ZnPt (P4/mmm, tetragonal)
functional: ML-r²SCAN
electron-phonon resistivity at 300 K: 3.26 μΩ cm

Ti6Pb2Si (P-62m)
functional: ML-r²SCAN
electron-phonon resistivity at 300 K: 69 μΩ cm

SnAgLi$_{2}$ (F-43m, cubic)
functional: ML-PBEsol + SOC
electron-phonon resistivity at 300 K: 9.5 μΩ cm

Tb3Ni6Ga2 (Im-3m)
functional: ML-r²SCAN
electron-phonon resistivity at 300 K: 113 μΩ cm

Pb$_{3}$La (Pm-3m, cubic)
functional: ML-r²SCAN
electron-phonon resistivity at 300 K: 27.1 μΩ cm

Os$_{3}$Sc$_{2}$Ge (R-3m, rhombohedral)
functional: ML-r²SCAN
electron-phonon resistivity at 300 K: 69 μΩ cm

AlLa$_{3}$N (Pm-3m, cubic)
functional: ML-r²SCAN
electron-phonon resistivity at 300 K: 40.9 μΩ cm

Rh$_{2}$GeAs (P2$_{1}$/m, monoclinic)
functional: ML-r²SCAN
electron-phonon resistivity at 300 K: 29.7 μΩ cm